Machine-learning estimates, not calculations

Compound; Case; Theory; Result
wurtzite GaN; Al_Ga-Cu_i pair; ML-HSE06; energy gain upon Al_Ga(0) + Cu_i(-1) → Al_Ga–Cu_i(-1) 0.14 eV
m-HfO2; Na on the Hf site next to Sc substituting for Hf; ML-HSE06; complex binding energy with E_F at mid-gap -0.55 eV